compound & space group & system & functional & remark & result \\
\hline
monoclinic Sr3V2O8 & No. 15 & - & ML-HSE06 & - & high-frequency relative permittivity 3.27 \\
film of tetragonal CdZnTe2(100) [zincblende (110)] on rhombohedral LaAlO3(11-20) & - & - & ML-r2SCAN+rVV10 & this method failed a lab check & work of separation W_sep 0.58 J/m^2 \\
tetragonal ThHfCo2(213) & No. 139 & - & ML-r²SCAN & - & work function 3.23 eV \\
Au6AlSi & C2/c & - & ML-r2SCAN+D4 & - & bulk modulus 131 GPa \\
Ti3AlC2 on β-Ga2O3(100) & - & - & ML-r2SCAN with HSE06 band edges & this method failed a lab check & n-type SBH 0.02 eV \\
tetragonal La5Fe2Zn & No. 140 & - & ML-r²SCAN & - & estimated E_gap 0.00 eV \\
hexagonal Ra3Ir(ON)3(10-10) & No. 176 & from the bulk band edges & ML-HSE06 & - & valence band maximum below the vacuum level 3.01 eV \\
cubic Ti4Ru7Si6 & No. 229 & - & ML-r²SCAN & - & ρ(300 K) 112 μΩ·cm \\